Machine-learning estimates, not calculations

When Lu on Hf's site next to a vacancy of Hf in monoclinic HfO2 in P21/c is calculated with ML-predicted hybrid DFT (HSE06), the E<sub>bind</sub> (energy cost of separating the pair) for neutral defects is 0.87 eV.

We ran surrogate hybrid DFT (HSE06) on As on Al's site next to Si on Al's site in θ-Al2O3 in C2/m and found that its E<sub>bind</sub> (energy cost of separating the pair) for As<sub>Al</sub>[+] + Si<sub>Al</sub>[+] ⇌ (As<sub>Al</sub>–Si<sub>Al</sub>)[2+] is -0.45 eV.

We ran surrogate hybrid DFT (HSE06) on the Sb<sub>Si</sub>–O<sub>i</sub> complex in 4H-SiC and found that its E<sub>bind</sub> (energy cost of separating the pair) for neutral defects is 0.11 eV.